Estimated by a model fitted to DFT

Compound & Functional & Remark & Work of separation [J/m²] \\
\hline
film of tetragonal Co$_2$B (101) on M-NdNbO$_4$ (010) & surrogate r2SCAN+rVV10 & this method failed a lab check: work of separation & 1.27 \\
film of hexagonal Re (10$\bar{1}$0) on rhombohedral ZnSnF$_6$ (01$\bar{1}$2) & surrogate r2SCAN+rVV10 & this method failed a lab check: work of separation & 0.65 \\
Pmmn Cu3Ge(100) on P63/mcm Nb5N6(10-12) & surrogate r2SCAN+rVV10 & - & 1.86 \\
film of hexagonal Nb$_2$GaC (0001) on orthorhombic Y$_4$C$_5$ (100) & surrogate r2SCAN+rVV10 & - & 2.35 \\